Machine-learning estimates, not calculations

Calculations on hexagonal Mg(10-10) with a tetragonal MoO2(100) overlayer with estimated r2SCAN+rVV10 yield a work of separation of 2.36 J/m².
Calculations on cubic MgAg(110) with an orthorhombic VB(010) overlayer with estimated r2SCAN+rVV10 yield a work of separation of 2.73 J/m².
Calculations on orthorhombic CaTi2O4(021) with a body-centered cubic Li(110) overlayer with estimated r2SCAN+rVV10 yield a work of separation of 2.09 J/m².
Calculations on Pm-3m ScAl3(111) on I41md NbP(101) with estimated r2SCAN+rVV10 yield a work of separation of 2.67 J/m².
With estimated r2SCAN+rVV10, we obtain for cubic PbSe(110) with a NaCl-type GdSb(100) overlayer (remark: this method failed a lab check: work of separation) a work of separation of 0.89 J/m².
Calculations on Pt(111) in contact with corundum-structured Ga2O3(0001) with estimated r2SCAN+rVV10 (remark: this method failed a lab check: a work of adhesion's change between two substrates) yield a work of separation of 1.23 J/m².
Calculations on body-centered cubic W(110) with a cubic Co2MnGa(100) overlayer with estimated r2SCAN+rVV10 yield a work of separation of 5.41 J/m².
With estimated r2SCAN+rVV10, we obtain for half-Heusler ZrCoBi(110) with a monoclinic Ta6S(001) overlayer (remark: this method failed a lab check: work of separation) a work of separation of 3.17 J/m².
With estimated r2SCAN+rVV10, we obtain for Pm-3m CsHgF3(110) on F-43m ZnS(110) a work of separation of 0.98 J/m².
With estimated r2SCAN+rVV10, we obtain for P42/mnm RuO2(100) on P-421c Pd4Se(100) a work of separation of 1.87 J/m².
Calculations on tetragonal ZnGa2S4(100) with a t-ZrO2(001) overlayer with estimated r2SCAN+rVV10 yield a work of separation of 1.06 J/m².
Calculations on bct In(101) with a cubic TiN(100) overlayer with estimated r2SCAN+rVV10 yield a work of separation of 0.97 J/m².